Machine-learning estimates, not calculations

{"formula": "LuRh2(111)/Ti2GaC(0001) stack", "xc": "surrogate r2SCAN+rVV10", "work per unit area to separate the interface into two free surfaces [J/m²]": 5.3}
{"formula": "KAgO(110)/Te2O5(001) stack", "xc": "surrogate r2SCAN+rVV10", "work per unit area to separate the interface into two free surfaces [J/m²]": 0.4}
{"formula": "Pnma NiSi(111) on P42/mnm CrO2(110)", "xc": "surrogate r2SCAN+rVV10", "work per unit area to separate the interface into two free surfaces [J/m²]": 2.2}
{"formula": "Im-3m Li(110) on I4/mmm Sr2TiO4(110)", "xc": "surrogate r2SCAN+rVV10", "remark": "this method failed a lab check: work of separation", "work per unit area to separate the interface into two free surfaces [J/m²]": 1.1}
{"formula": "Pm-3m ScRh3(111) on P63/mmc Ta3AlC2(0001)", "xc": "surrogate r2SCAN+rVV10", "work per unit area to separate the interface into two free surfaces [J/m²]": 5.2}
{"formula": "Sc2C(0001)/tetragonal PbTiO3(100) stack", "xc": "surrogate r2SCAN+rVV10", "remark": "this method failed a lab check: work of separation", "work per unit area to separate the interface into two free surfaces [J/m²]": 2.9}
{"formula": "Zn3P2(001)/BaSnO3(100) stack", "xc": "surrogate r2SCAN+rVV10", "work per unit area to separate the interface into two free surfaces [J/m²]": 1.1}
{"formula": "Fm-3m Cu(100) on P63/mmc CuAlO2(10-10)", "xc": "surrogate r2SCAN+rVV10", "remark": "this method failed a lab check: work of separation", "work per unit area to separate the interface into two free surfaces [J/m²]": 1.1}
{"formula": "Sr3Sn2O7(100)/LiAlSi(100) stack", "xc": "surrogate r2SCAN+rVV10", "work per unit area to separate the interface into two free surfaces [J/m²]": 2.1}
{"formula": "LaCuO3(10-14)/SiTe2(01-11) stack", "xc": "surrogate r2SCAN+rVV10", "work per unit area to separate the interface into two free surfaces [J/m²]": 1.4}
{"formula": "Ti2N(110)/MgF2(100) stack", "xc": "surrogate r2SCAN+rVV10", "remark": "this method failed a lab check: work of separation", "work per unit area to separate the interface into two free surfaces [J/m²]": 1.1}
{"formula": "CaNb2O4(100)/PbZrO3(001) stack", "xc": "surrogate r2SCAN+rVV10", "work per unit area to separate the interface into two free surfaces [J/m²]": 1.3}